largely disordered Ni₃Zr/a-ZrO₂ stack by ML-DFT-r2SCAN (remark: a learned potential made the glass; this method failed a lab check) → EWF 3.81 eV
Pd3Al on amorphous ZrO2 with 7 O/nm² between them by ML-DFT-r2SCAN (remark: a learned potential made the glass; this method failed a lab check) → EWF 5.41 eV
crystalline W3AlN4 on amorphous HfSiO4 with 7 O/nm² between them by ML-DFT-r2SCAN (remark: a learned potential made the glass; this method failed a lab check) → EWF 5.17 eV
OsSr on amorphous Al2O3 by ML-DFT-r2SCAN (remark: a learned potential made the glass; this method failed a lab check) → EWF 3.29 eV